Rb4U3Mo3O20 [P1] | ML-r2SCAN+SOC | spin-splitting coefficient αVB 0.136 eV Å
FrV2AsO8 [P-3] | ML-r2SCAN | me* in the ab plane 2.3 m_e
silver thioarsenate [Pmn2_1], neutral missing silver atom (v_Ag) | ML-r2SCAN+rVV10 | change in net spin moment caused by a single vacancy 0.00 μB
Hf2SeTe3 [P-3m1] | ML-r2SCAN+rVV10 | phonon contribution to the Helmholtz free energy (T = 600 K) -214 meV per atom
Mn2NbFeCo4 [P4/mmm] | ML-r2SCAN | logarithmic volume derivative of the magnetic moment 0.5
tetragonal HfSiO4 (100)/cubic RbBr (100) stack | ML-r2SCAN+rVV10 | interface dipole 1.4 eV
rutile-type GeO2 (100) with an Ag (111) overlayer | ML-r2SCAN+rVV10 (remark: this method failed a lab check) | equilibrium wetting angle θeq 121 deg
TaPdGa [F-43m], at 300 K | ML-r2SCAN | anharmonic phonon linewidth as a percentage of phonon frequency (weighted by heat capacity) 0.4
TlPd2O3 [P2] | ML-HSE06 | predicted smallest direct gap including spin–orbit coupling (SOC) 1.2 eV
Sn2ZrIn [P4/mmm] | ML-r2SCAN | bulk modulus of elasticity 78 GPa
Sb21O8 [I4/m] | ML-r2SCAN | phonon contribution to the Helmholtz free energy (T = 50 K) 30 meV per atom
GaGe2S4 [I4mm], T/K = 300 | ML-r2SCAN | median speed of heat-carrying phonons 2.1 km/s
P4/nmm BiOF(001) on P63/mmc MoSe2(0001) | ML-r2SCAN+rVV10 with HSE06 band edges | conduction band lineup (film measured from the substrate) 0.8 eV
TiV2CrTc2 [Cmmm] | ML-r2SCAN | energy of the lowest-lying plasmon 11 eV
Ca12Th2Al4P6O37 [Amm2] | ML-r2SCAN | RI 1.8
hexagonal WC (10-10)/orthorhombic NiB (010) stack | ML-r2SCAN+rVV10 | minimum interfacial distance 1.7 Å